Estimates for ideal, clean interfaces

With estimated r²SCAN+rVV10, we obtain for Fm-3m K2Se(111) on Pbcm PbO(100) a work of separation of 0.3 J/m².
Calculations on Cmc21 Si2N2O(110) on Pna21 CdP2(010) with estimated r²SCAN+rVV10 yield a work of separation of 1.03 J/m².
Calculations on Fd-3m Ge(110) on P63/mmc InGaO3(11-20) with estimated r²SCAN+rVV10 yield a work of separation of 1.52 J/m².
With estimated r²SCAN+rVV10, we obtain for tetragonal Nb3B2(100) on an orthorhombic InOF(101) substrate (remark: this method failed a lab check: work of separation) a work of separation of 2.65 J/m².